Within ML-r2SCAN, cubic Ca2 Nb9 O2 Sn1 Y1 [Fm-3] (remark: probably metallic, and in good metals electrons carry most of the heat) is found to have a theoretical minimum κ_L of 0.85 W m-1 K-1.

Within ML-r2SCAN, monoclinic intermetallic MgSc2CuPd5 [Cm] (remark: probably metallic, and in good metals electrons carry most of the heat) is found to have a theoretical minimum κ_L of 0.801 W m-1 K-1.

Y2Rh3Pt [R-3m] was studied in ML-r2SCAN (remark: probably metallic, and in good metals electrons carry most of the heat), where its theoretical minimum κ_L equals 0.831 W m-1 K-1.

Within ML-r²SCAN+U, monoclinic Ca2WO5 (calcium tungsten oxide) [C2/c] is found to have a theoretical minimum κ_L of 1.21 W m-1 K-1.

orthorhombic ScNiSi3 (scandium nickel silicide) [Cmmm] was studied in ML-r2SCAN (remark: probably metallic, and in good metals electrons carry most of the heat), where its theoretical minimum κ_L equals 1.56 W m-1 K-1.

rhombohedral Ca1 Co1 Ge2 O6 [R-3] was studied in ML-r²SCAN+U, where its theoretical minimum κ_L equals 1.44 W m-1 K-1.

orthorhombic intermetallic ScTi2 [Cmcm] was studied in ML-r2SCAN (remark: probably metallic, and in good metals electrons carry most of the heat), where its theoretical minimum κ_L equals 0.94 W m-1 K-1.

monoclinic As1 Cu2 F2 Fe6 P5 [C2/m] was studied in ML-r²SCAN+rVV10 (remark: probably metallic, and in good metals electrons carry most of the heat), where its theoretical minimum κ_L equals 1.03 W m-1 K-1.

triclinic Co1 Fe2 Hf1 Si3 Y1 [P1] was studied in ML-r2SCAN (remark: probably metallic, and in good metals electrons carry most of the heat), where its theoretical minimum κ_L equals 1.15 W m-1 K-1.

Within ML-r2SCAN, trigonal Au3 C6 Cd1 N6 Rb1 [P312] is found to have a theoretical minimum κ_L of 0.393 W m-1 K-1.

tetragonal Al4 Ca2 Ir2 Ti15 Zn6 [I4/mmm] was studied in ML-r2SCAN (remark: probably metallic, and in good metals electrons carry most of the heat), where its theoretical minimum κ_L equals 0.97 W m-1 K-1.

Within ML-r2SCAN, tetragonal Pd6 Ru9 Si3 Sn2 [P4/mmm] (remark: probably metallic, and in good metals electrons carry most of the heat) is found to have a theoretical minimum κ_L of 1.09 W m-1 K-1.